Machine-learning estimates, not calculations

## 4H-SiC in P63mc, C–Sb defect pair (C_i–Sb_C)
surrogate HSE06 results
remark: shallow levels aren't counted
acceptor ionization energy (0/-1): 2.31 eV

## α-Al2O3 in R-3c, S–Hf defect pair (SO–HfAl)
ML-HSE06 results
remark: shallow levels aren't counted
transition level (+5/+3) above Ev: 0.2 eV

## diamond cubic Si, N–Ag defect pair (N_i–Ag_Si)
ML-HSE06 results
pair binding energy (positive = bound) for (Ag_Si-N_i)^{•} from Ag_Si^{×} + N_i^{•}: 1.16 eV

## monoclinic HfO2 in P21/c, Sc–Be defect pair (ScHf–BeHf)
ML-estimated HSE06 results
pair binding energy (positive = bound) for (Be_Hf-Sc_Hf)^{•} from Be_Hf^{•} + Sc_Hf^{×}: 1.01 eV